Machine-learning estimates for real and hypothetical materials (not first-principles results)

[ML-r2SCAN] PtSn/GaN(10-10) Schottky contact: interface energy = 1.69 J/m²
[ML-r2SCAN] Ni2Si on BeTe(001): interface energy = 1.70 J/m²
[ML-r2SCAN] Mo3Si/GaAs(110) Schottky contact: interface energy = 1.59 J/m²
[ML-r2SCAN] ScIr2/InAlAs2(001) Schottky contact: interface energy = 0.44 J/m²